{"compound": "junction between In0.3125Al0.6875As and Hg0.125Mg0.875Se, strained to GaAs (001)", "method": "ML-HSE06 + SOC", "remark": "this method failed a lab check", "electron barrier from the first layer into the second layer [eV]": -0.4}
{"compound": "AlAs0.9375P0.0625/AlAs on Si0.5Ge0.5(001)", "method": "ML-HSE06 + SOC", "remark": "this method failed a lab check", "electron barrier from the first layer into the second layer [eV]": 0.0}
{"compound": "Al0.25Ga0.75As/ZnSe0.75Te0.25 on GaAs(001)", "method": "ML-HSE06 + SOC", "remark": "this method failed a lab check", "electron barrier from the first layer into the second layer [eV]": 0.0}
{"compound": "junction between In0.625Ga0.375As and Al0.875Ga0.125As, strained to In0.25Al0.75As (001)", "method": "ML-HSE06 + SOC", "remark": "this method failed a lab check", "electron barrier from the first layer into the second layer [eV]": 0.7}
{"compound": "junction between In0.125Ga0.875Sb and In0.625Al0.3125Ga0.0625As, strained to InP (001)", "method": "ML-HSE06 + SOC", "remark": "this method failed a lab check", "electron barrier from the first layer into the second layer [eV]": -0.5}
{"compound": "junction between In0.4375Ga0.5625Sb and Al0.4375Ga0.5625Sb, strained to GaSb (001)", "method": "ML-HSE06 + SOC", "remark": "this method failed a lab check", "electron barrier from the first layer into the second layer [eV]": 0.5}
{"compound": "In0.5Al0.3125Ga0.1875As/ZnSe0.4375Te0.5625 on InP(001)", "method": "ML-HSE06 + SOC", "remark": "this method failed a lab check", "electron barrier from the first layer into the second layer [eV]": 0.6}
{"compound": "junction between In0.3125Ga0.6875As0.125P0.875 and GaAs0.5625Sb0.4375, strained to InP (001)", "method": "ML-HSE06 + SOC", "remark": "this method failed a lab check", "electron barrier from the first layer into the second layer [eV]": 0.0}
{"compound": "junction between Hg0.6875Zn0.1875Cd0.125Te and MgSe, strained to CdTe (001)", "method": "ML-HSE06 + SOC", "remark": "this method failed a lab check", "electron barrier from the first layer into the second layer [eV]": 1.2}
{"compound": "junction between In0.75Al0.25As and Cd0.5Mg0.5S, strained to InAs (110)", "method": "ML-HSE06 + SOC", "remark": "this method failed a lab check", "electron barrier from the first layer into the second layer [eV]": 0.4}
{"compound": "junction between In0.3125Ga0.6875As0.75Sb0.25 and InAs, strained to GaSb (001)", "method": "ML-HSE06 + SOC", "remark": "this method failed a lab check", "electron barrier from the first layer into the second layer [eV]": -0.2}
{"compound": "In0.9375Ga0.0625P/GaAs on InP(001)", "method": "ML-HSE06 + SOC", "remark": "this method failed a lab check", "electron barrier from the first layer into the second layer [eV]": -0.1}
{"compound": "junction between AlAs0.9375P0.0625 and Zn0.0625Cd0.9375S, strained to GaAs (001)", "method": "ML-HSE06 + SOC", "remark": "this method failed a lab check", "electron barrier from the first layer into the second layer [eV]": -0.9}
{"compound": "junction between In0.8125Ga0.1875P and Si0.03125Ge0.84375Sn0.125, strained to In0.0625Ga0.9375As (001)", "method": "ML-HSE06 + SOC", "remark": "this method failed a lab check", "electron barrier from the first layer into the second layer [eV]": -0.1}
{"compound": "junction between In0.8125Al0.1875Sb and In0.5Al0.25Ga0.25Sb, strained to In0.875Al0.125Sb (001)", "method": "ML-HSE06 + SOC", "remark": "this method failed a lab check", "electron barrier from the first layer into the second layer [eV]": 0.0}
{"compound": "junction between Si and Si0.75Ge0.25, strained to Ge (110)", "method": "ML-HSE06 + SOC", "remark": "this method failed a lab check", "electron barrier from the first layer into the second layer [eV]": 0.1}
{"compound": "junction between Al0.375Ga0.625As and GaAs, strained to AlAs (001)", "method": "ML-HSE06 + SOC", "remark": "this method failed a lab check", "electron barrier from the first layer into the second layer [eV]": -0.3}
{"compound": "junction between InAs0.4375P0.5625 and InAs, strained to GaSb (001)", "method": "ML-HSE06 + SOC", "remark": "this method failed a lab check", "electron barrier from the first layer into the second layer [eV]": -0.3}
{"compound": "GaAs0.375Sb0.625/Al0.75Ga0.25As0.6875Sb0.3125 on AlAs0.25Sb0.75(001)", "method": "ML-HSE06 + SOC", "remark": "this method failed a lab check", "electron barrier from the first layer into the second layer [eV]": 0.4}
{"compound": "junction between In0.125Al0.75Ga0.125N and In0.125Al0.5Ga0.375N, strained to AlN (0001)", "method": "ML-HSE06 + SOC", "remark": "this method failed a lab check", "electron barrier from the first layer into the second layer [eV]": -0.3}
{"compound": "junction between Cd0.3125Mg0.6875S0.5625Te0.4375 and CdSe0.6875Te0.3125, strained to CdTe (110)", "method": "ML-HSE06 + SOC", "remark": "this method failed a lab check", "electron barrier from the first layer into the second layer [eV]": -0.6}
{"compound": "Si0.46875Ge0.53125/Ge on Si(001)", "method": "ML-HSE06 + SOC", "remark": "this method failed a lab check", "electron barrier from the first layer into the second layer [eV]": 0.2}
{"compound": "junction between GaAs0.875Sb0.125 and In0.25Al0.75As0.9375P0.0625, strained to GaAs (001)", "method": "ML-HSE06 + SOC", "remark": "this method failed a lab check", "electron barrier from the first layer into the second layer [eV]": 0.2}
{"compound": "junction between AlP0.5Sb0.5 and InP, strained to GaP0.25Sb0.75 (110)", "method": "ML-HSE06 + SOC", "remark": "this method failed a lab check", "electron barrier from the first layer into the second layer [eV]": -0.5}